{"formula": "Ge2S3", "sg": "Pnma", "xc": "ML-HSE06+D3", "formation energy from the elements [eV per atom]": -0.30}
{"formula": "Ba3Sn2O5S2", "sg": "I213", "xc": "ML-r2SCAN+rVV10", "formation energy from the elements [eV per atom]": -2.28}